# Output of a DFT surrogate (not calculations)

| Crystal | Functional | Remark | Formation energy [eV atom⁻¹] |
|---|---|---|---|
| amorphous Hf-Se-Ga-Sb (32 at.% Se, 16 at.% Ga and 13 at.% Sb, balance Hf) | ML-r²SCAN+rVV10 | a learned potential made the glass | -0.79 |